Task: estimate the ML-DFT-r2SCAN result for nickel dissolved at low concentration in Ir (Fm-3m, #225).
Answer: ΔH_sol (elemental solute reference) 0.22 eV

Task: estimate the ML-DFT-r2SCAN result for a dilute Al solute in Ni (P63/mmc).
Answer: ΔH_sol (elemental solute reference) -1.49 eV

Task: estimate the ML-DFT-r2SCAN result for aluminum dissolved at low concentration in A15 W.
Answer: ΔH_sol (elemental solute reference) 0.01 eV

Q: What does ML-DFT-r2SCAN give for palladium dissolved at low concentration in Co (Pm-3n, #223)?
A: The ΔH_sol (elemental solute reference) is 0.28 eV.

Q: What does ML-DFT-r2SCAN give for zinc dissolved at low concentration in Cr (P63/mmc, #194)?
A: The ΔH_sol (elemental solute reference) is 0.31 eV.

Q: What does ML-DFT-r2SCAN give for tungsten dissolved at low concentration in Au?
A: The ΔH_sol (elemental solute reference) is 2.44 eV.

Q: What does ML-DFT-r2SCAN give for magnesium dissolved at low concentration in Al (I4/mmm, #139)?
A: The ΔH_sol (elemental solute reference) is 0.28 eV.

Q: What does ML-DFT-r2SCAN give for a dilute Nb solute in In (I4/mmm)?
A: The ΔH_sol (elemental solute reference) is 1.20 eV.

Q: What does ML-DFT-r2SCAN give for platinum dissolved at low concentration in Pd?
A: The ΔH_sol (elemental solute reference) is -0.10 eV.

Task: estimate the ML-DFT-r2SCAN result for silicon dissolved at low concentration in Re (P63/mmc, #194).
Answer: ΔH_sol (elemental solute reference) 0.02 eV

Q: What does ML-r²SCAN+rVV10 give for germanium dissolved at low concentration in As (R-3m, #166)?
A: The ΔH_sol (elemental solute reference) is 0.17 eV.